compound; symmetry; functional; magnetisation [T]
B2MnRh; Pmn2_1, no. 31; ML-GGA-PBEsol; 0.557
CoPd6; C2/m, no. 12; ML-r²SCAN; 0.466
MnScV; I4/mcm, no. 140; ML-r²SCAN; 0.184
Ca4Mn3O10Ti; P1, no. 1; ML-r2SCAN+U; 0.534